## InTaO4(010) with a hexagonal CdS(11-20) overlayer
ML-r²SCAN+rVV10 results
remark: this method failed a lab check
work of interfacial separation: 0.7 J/m²

## Fm-3m LiI(110) on Pnma Ru2Si(001)
ML-r²SCAN+rVV10 results
remark: this method failed a lab check
work of interfacial separation: 1.0 J/m²

## Y2MoO6(100) with a CoGa(110) overlayer
ML-r²SCAN+rVV10 results
remark: this method failed a lab check
work of interfacial separation: 1.0 J/m²

## P-4m2 CdZnTe2(100) [zincblende (110)] on R-3m KHoS2(10-14)
ML-r²SCAN+rVV10 results
remark: this method failed a lab check
work of interfacial separation: 0.4 J/m²

## cubic GeTe(100) with an Ir(100) overlayer
ML-r²SCAN+rVV10 results
remark: this method failed a lab check
work of interfacial separation: 3.3 J/m²

## rhombohedral Al2O3(0001) with a Na3PaF8(001) overlayer
ML-r²SCAN+rVV10 results
remark: this method failed a lab check
work of interfacial separation: 1.3 J/m²

## BaAu2P4(001) with a BeO(11-20) overlayer
ML-r²SCAN+rVV10 results
remark: this method failed a lab check
work of interfacial separation: 0.4 J/m²

## cubic C(110) with an InGaAs2(112) [zincblende (110)] overlayer
ML-r²SCAN+rVV10 results
remark: this method failed a lab check
work of interfacial separation: 2.4 J/m²

## AgCd2GaS4(110) with an InPO4(010) overlayer
ML-r²SCAN+rVV10 results
remark: this method failed a lab check
work of interfacial separation: 0.7 J/m²

## TiB2(10-11) with a Ti2AlN(0001) overlayer
ML-r²SCAN+rVV10 results
remark: this method failed a lab check
work of interfacial separation: 5.0 J/m²

## Al(111) with a GeSb2Te4(0001) overlayer, fit 4
ML-r²SCAN+rVV10 results
remark: this method failed a lab check
work of interfacial separation: 0.6 J/m²

## CdAs2(100) with a RuAl(100) overlayer
ML-r²SCAN+rVV10 results
remark: this method failed a lab check
work of interfacial separation: 3.7 J/m²

## monoclinic Ga2O3(100) with a CaCl2(010) overlayer
ML-r²SCAN+rVV10 results
remark: this method failed a lab check
work of interfacial separation: 0.4 J/m²

## InGaZnO4(11-20) with a MnF2(101) overlayer
ML-r²SCAN+rVV10 results
remark: this method failed a lab check
work of interfacial separation: 1.0 J/m²

## P6/mmm ZrB2(0001) on P6/mmm Li3N(10-10)
ML-r²SCAN+rVV10 results
remark: this method failed a lab check
work of interfacial separation: 2.4 J/m²

## Pd2Ge(11-21) with a SrTiO3(100) overlayer
ML-r²SCAN+rVV10 results
remark: this method failed a lab check
work of interfacial separation: 1.2 J/m²